Surrogate-model predictions

| Crystal | Functional | Remark | Result |
|---|---|---|---|
| film of tetragonal Mo$_{2}$N (001) on stannite-type Cu$_{2}$CdSnTe$_{4}$ (001) | ML-r2SCAN+rVV10 | this method failed a lab check: work of separation | interface separation energy 1.9 J/m2 |
| film of rhombohedral Cs$_{2}$O (0001) on cubic LiI (111) | ML-r2SCAN+rVV10 | - | interface separation energy 0.3 J/m2 |
| Pd(111) on Sn-ended SrSnO3(010) (orthorhombic perovskite structure) | ML-r2SCAN+rVV10 | this method failed a lab check: a work of adhesion's change between two substrates | work of interfacial separation per unit area 1.8 J/m2 |
| film of rhombohedral AgScO$_{2}$ (0001) on olivine-type BeAl$_{2}$O$_{4}$ (100) | ML-r2SCAN+rVV10 | - | interface separation energy 1.9 J/m2 |
| film of tetragonal ZrSiS (001) on trigonal BaMg$_{2}$Sb$_{2}$ (0001) | ML-r2SCAN+rVV10 | this method failed a lab check: work of separation | interface separation energy 0.5 J/m2 |
| film of orthorhombic P (010) on rhombohedral MgAl$_{2}$Se$_{4}$ (0001) | ML-r2SCAN+rVV10 | - | interface separation energy 0.2 J/m2 |
| Os (0001)–corundum-structured Ga$_{2}$O$_{3}$ (11−20) interface | ML-r2SCAN+rVV10 | this method failed a lab check: a work of adhesion's change between two substrates | work of interfacial separation per unit area 2.1 J/m2 |
| film of tetragonal SnO$_{2}$ (100) on cubic CoAl$_{2}$O$_{4}$ (110) | ML-r2SCAN+rVV10 | - | interface separation energy 2.3 J/m2 |
| film of cubic MgPd (100) on tetragonal AlInP$_{2}$ (100) [zincblende (110)] | ML-r2SCAN+rVV10 | this method failed a lab check: work of separation | interface separation energy 2.4 J/m2 |
| film of tetragonal Ti$_{5}$Se$_{4}$ (110) on rhombohedral RbTmO$_{2}$ (10-11) | ML-r2SCAN+rVV10 | this method failed a lab check: work of separation | interface separation energy 1 J/m2 |
| film of C49 HfGe$_{2}$ (010) on orthorhombic Ag$_{2}$SO$_{4}$ (011) | ML-r2SCAN+rVV10 | this method failed a lab check: work of separation | interface separation energy 1.7 J/m2 |
| film of hexagonal LaGa$_{2}$ (0001) on hexagonal MgB$_{2}$ (10-11) | ML-r2SCAN+rVV10 | - | interface separation energy 2 J/m2 |
| film of tetragonal Rb$_{2}$HgO$_{2}$ (110) on cubic GeTe (100) | ML-r2SCAN+rVV10 | - | interface separation energy 0.4 J/m2 |
| Cr (110)–SnO$_{2}$ (110) interface | ML-r2SCAN+rVV10 | this method failed a lab check: a work of adhesion's change between two substrates | work of interfacial separation per unit area 2.9 J/m2 |
| film of CaCu5-type ThIr$_{5}$ (11-21) on tetragonal Pt$_{2}$Si (100) | ML-r2SCAN+rVV10 | - | interface separation energy 3.8 J/m2 |
| Cmcm InVO4(010) on P-3m1 Mg3Sb2(10-11) | ML-r2SCAN+rVV10 | - | interface separation energy 0.9 J/m2 |
| Fm-3m YH2(110) on Cmcm TiSi2(021) | ML-r2SCAN+rVV10 | - | interface separation energy 2 J/m2 |
| film of hexagonal InN (11-20) on tetragonal InGaSb$_{2}$ (112) [zincblende (110)] | ML-r2SCAN+rVV10 | - | interface separation energy 1.3 J/m2 |
| film of tetragonal PtS (110) on rhombohedral CaPdF$_{6}$ (11-20) | ML-r2SCAN+rVV10 | - | interface separation energy 0.9 J/m2 |
| film of tetragonal CoPt (101) on TiO$_{2}$ (101) [P4$_{2}$/mnm] | ML-r2SCAN+rVV10 | this method failed a lab check: work of separation | interface separation energy 1.7 J/m2 |
| film of α-W (100) on tetragonal K$_{2}$MgH$_{4}$ (001) | ML-r2SCAN+rVV10 | this method failed a lab check: work of separation | interface separation energy 0.8 J/m2 |
| P63/mmc Ti3Al(10-10) on C2/m TaSb2(10-1) | ML-r2SCAN+rVV10 | - | interface separation energy 2.9 J/m2 |
| AgMg(110) on TaN-ended TaN(11−21) (ε-TaN structure) | ML-r2SCAN+rVV10 | this method has passed no lab check, and failed one on pairs that react | work of interfacial separation per unit area 2.2 J/m2 |
| Pnma La2TiO5(100) on P-4m2 Ga2AsP(100) [zincblende (110)] | ML-r2SCAN+rVV10 | - | interface separation energy 1.7 J/m2 |